Surrogate-model predictions

Q: What does ML-estimated r2SCAN give for interstitial P diffusion in bixbyite In2O3 (triply positive)?
A: The migration barrier is 1.61 eV.

Task: estimate the estimated r2SCAN result for W migration by the interstitial mechanism in ZnTe (F-43m) (zinc-blende, charge +1).
Answer: migration barrier 1.1 eV